Surrogate-model predictions

Calculations on a defect pair of a C atom occupying an O lattice site and a Ta atom occupying a Si lattice site in Si2N2O (Cmc2_1) with ML-predicted HSE06 yield a pair binding energy (neutral pair from neutral constituents, energy released on pairing) of 2.94 eV.

Calculations on a defect pair of a Sc atom occupying a Sn lattice site and vanadium at an interstitial site in α-SnO with ML-predicted HSE06 yield a pair binding energy (neutral pair from neutral constituents, energy released on pairing) of 1.59 eV.

With ML-estimated r2SCAN, we obtain for interstitial Pt diffusion in zinc-blende ZnSe (F-43m) (q = +1) a migration barrier of 0.46 eV.

With ML-estimated HSE06, we obtain for a defect pair of a Cl atom occupying a Sb lattice site and a Si atom occupying a Sb lattice site in zinc-blende GaSb (remark: shallow levels aren't counted) a (-1/0) acceptor level below the conduction band of 0.17 eV.

With ML-HSE06, we obtain for a defect pair of a Mg atom occupying an Al lattice site and a Sc atom occupying an Al lattice site in 2H-AlN a pair binding energy (neutral pair from neutral constituents, energy released on pairing) of 0.04 eV.

With ML-predicted HSE06, we obtain for Hf on Zr's site next to interstitial Li in monoclinic ZrO2 (P21/c) a pair binding energy (neutral pair from neutral constituents, energy released on pairing) of 0.01 eV.

Calculations on interstitial W diffusion in rhombohedral YOF (R-3m) (q = +6) with ML-r2SCAN yield a migration barrier of 2.79 eV.

Calculations on a defect pair of a B atom occupying a Si lattice site and an In atom occupying a Si lattice site in zinc-blende Si0.5Ge0.5 (an ordered alloy) with ML-HSE06 yield a pair binding energy ((B_{Si}–In_{Si}) (q = -2) from B_{Si} (q = -1) + In_{Si} (q = -1), energy released on pairing) of -0.18 eV.

Calculations on N-vacancy-assisted migration of N-site Ba in rock-salt ZrN (Fm-3m) with ML-predicted r2SCAN yield a migration barrier of 3.5 eV.

Calculations on Zn on Ge's site next to a vacancy of Ge in diamond-cubic Ge (Fd-3m) with surrogate HSE06 yield a pair binding energy (EF = Ev + Eg/2, energy released on pairing) of 0.74 eV.

With surrogate HSE06, we obtain for a defect pair of a W atom occupying a Hf lattice site and Co at an interstitial site in ferroelectric orthorhombic HfO2 a pair binding energy ((W_{Hf}–Co_{i}) (q = +3) from W_{Hf} (q = +2) + Co_{i} (q = +1), energy released on pairing) of 0.1 eV.

With surrogate HSE06, we obtain for a defect pair of a Re atom occupying a W lattice site and a Sb atom occupying a W lattice site in 2H-WS2 (P6_3/mmc) a pair binding energy (neutral pair from neutral constituents, energy released on pairing) of 1.47 eV.

With ML-predicted HSE06, we obtain for a defect pair of a Zr atom occupying a Ga lattice site and N at an interstitial site in β-Ga2O3 (C2/m) a pair binding energy (EF = Ev + Eg/2, energy released on pairing) of -0.02 eV.

With estimated HSE06, we obtain for a defect pair of a Re atom occupying an In lattice site and a native O interstitial in InGaZnO4 (indium gallium zinc oxide) (P2/m) (an ordered alloy) a pair binding energy ((Re_{In}–O_{i}) (q = 0) from Re_{In} (q = 0) + O_{i} (q = 0), energy released on pairing) of 1.65 eV.

Calculations on a defect pair of a Mo atom occupying a Ga lattice site and a S atom occupying a N lattice site in wurtzite GaN with ML-HSE06 yield a pair binding energy ((Mo_{Ga}–S_{N}) (q = 0) from Mo_{Ga} (q = 0) + S_{N} (q = +1) + e⁻, energy released on pairing) of 0.51 eV.

With ML-predicted HSE06, we obtain for a defect pair of a La atom occupying a Zr lattice site and Li at an interstitial site in ordered Hf0.5Zr0.5O2 (Pc) (an ordered alloy) a pair binding energy (neutral pair from neutral constituents, energy released on pairing) of 4.79 eV.